Surrogate-model predictions

Compound & Symmetry & System & Functional & Remark & Result \\
\hline
wurtzite GaN & - & substitutional Se impurity at the N site neighboring a F interstitial defect & surrogate hybrid DFT (HSE06) & - & binding energy E_b for Se(N)^{•} + F(i)′ ⇌ (Se(N)-F(i))^{×} (> 0 is attractive) 0.66 eV \\
C & Fd-3m & interstitial Co next to interstitial Na & ML-hybrid DFT (HSE06) & - & binding energy E_b for Co(i)′ + Na(i)^{•} + e⁻ ⇌ (Co(i)-Na(i))′ (> 0 is attractive) 2.13 eV \\
2H-WS2 & P63/mmc & substitutional Al impurity at the W site neighboring a substitutional Ta impurity at the W site & ML-estimated hybrid DFT (HSE06) & shallow levels aren't counted & trap level E_t − E_v (-1/-2) 0.35 eV \\
La2O3 & P-3m1 & Sn migration by the interstitial mechanism, hexagonal, charge +2 & estimated DFT (r2SCAN) & - & migration barrier 1.23 eV \\
zinc-blende InP & F-43m & In-on-P antisite neighboring a substitutional Mg impurity at the In site & estimated hybrid DFT (HSE06) & - & binding energy E_b for In(P)^{••} + Mg(In)′ + h⁺ ⇌ (In(P)-Mg(In))^{••} (> 0 is attractive) 1.31 eV \\
monoclinic ZrO2 & P21/c & substitutional Ba impurity at the Zr site neighboring a F interstitial defect & ML-predicted hybrid DFT (HSE06) & shallow levels aren't counted & trap level E_t − E_v (-1/-3) 2.28 eV \\
SiC & P63mc & Sr–vacancy pair moving on the Si sublattice, 4H, q=+2 & ML-hybrid DFT (HSE06) & - & migration barrier 4.93 eV \\
cubic GaP & - & substitutional In impurity at the Ga site neighboring a substitutional Sr impurity at the Ga site & estimated hybrid DFT (HSE06) & - & binding energy E_b for In(Ga)^{×} + Sr(Ga)^{×} ⇌ (In(Ga)-Sr(Ga))^{×} (> 0 is attractive) 0.04 eV \\